a-Cu₇₃Mg₁₆Co₁₁; ML-DFT-r2SCAN (remark: a learned potential made the glass; the modulus is about 15% above a fully relaxed glass's); Young's modulus 83 GPa
Ge₂Ni₂Pd₈Pt₃Ta₂ (P6₃/mmc); ML-DFT-r2SCAN; shear modulus 75 GPa